We used a machine-learned model to estimate what the named method would give for every value below; these are not calculations or measurements. Some random noise has been added.

In this work, the trapping energy (energy released when the neutral cluster binds one more neutral interstitial) for germanium containing an extra N atom between lattice sites attached to a vacancy with three S on neighbouring lattice sites at the ML-predicted HSE06 level is about 1.56 eV.
In the case of the Nb_Si substitutional defect with W at an interstitial site as its nearest neighbour in SiGe, ordered as zinc blende (the real alloy is random) (remark: all defects neutral), the defect-defect binding energy from ML-predicted HSE06 is 1.37 eV.
System: silicon containing one Be atom in place of a host Si atom and interstitial C as nearest neighbours; functional: ML-predicted HSE06; binding energy (energy released when two neutral defects form a neutral pair): about 2.3 eV.
Note on the first-neighbour pair formed by an interstitial Ti atom and interstitial Li in silicon (remark: all defects neutral): defect-pair binding energy with ML-predicted HSE06 is 0.89 eV.
For a complex of an extra Pd atom between lattice sites and one S atom in an interstitial position at nearest-neighbour separation in SiGe (F-43m), ML-predicted HSE06 gives the neutral-pair binding energy (positive when the pair is more stable than its separate neutral parts) as about 0.7 eV.
We report the ML-predicted HSE06 binding energy (separated minus paired, all defects neutral) for the nearest-neighbour configuration of interstitial vanadium and Zr substituting for Si in SiGe, ordered as zinc blende (the real alloy is random) as 1.56 eV.
The pair binding strength (energy by which the neutral pair lies below its separate neutral constituents) obtained with ML-predicted HSE06 for substitutional Sr and a single H interstitial on neighbouring sites in Ge is about 2.1 eV.
Density functional theory with ML-predicted HSE06 puts the total association energy (energy released when the vacancy and all dopants come together, all species neutral) for the vacancy-centred S4V cluster in Ge at 8.5 eV.
At the ML-predicted HSE06 level, the association energy (energy released on pairing, with all species neutral) for the nearest-neighbour pair of the Al-on-Ge substitution and Se at a site normally held by Si in SiGe, ordered as zinc blende (the real alloy is random) is 2.3 eV.
For the first-neighbour pair formed by one S atom in an interstitial position and substitutional W on the Ge site in Ge, the ML-predicted HSE06 complex binding energy (sum of the two neutral formation energies minus that of the neutral pair) is 1.3 eV.
Turning to the 1NN complex of interstitial H with one S atom in an interstitial position in germanium, the ML-predicted HSE06 neutral complex binding energy amounts to 0.7 eV.
Entry for germanium containing a single Mo interstitial attached to a cluster of two Bi substituted next to a vacancy: ML-predicted HSE06 sequential binding energy (energy with which the preformed neutral cluster holds one further neutral interstitial) = 1.9 eV.
ML-predicted HSE06 pair binding strength (energy by which the neutral pair lies below its separate neutral constituents) for the O interstitial in the first coordination shell of Pd on the Ge sublattice in germanium: 0.52 eV.
For the Zn_i defect and the Sc_Ge substitutional defect on neighbouring sites in SiGe, ordered as zinc blende (the real alloy is random), the defect binding energy (pair and separate parts all uncharged, positive means bound) expected from ML-predicted HSE06 is about 3.3 eV.
With the ML-predicted HSE06 functional, the binding energy (drop in energy from two distant neutral defects to one neutral pair) for a single Au atom replacing Ge next to the Mn-on-Si substitution in SiGe (F-43m) works out to about 0.35 eV.
With exchange and correlation described by ML-predicted HSE06, the pair binding energy (neutral charge states, negative if unbound) for a defect pair in germanium with one Nb atom in an interstitial position next to Cu at an interstitial site is 1.22 eV.
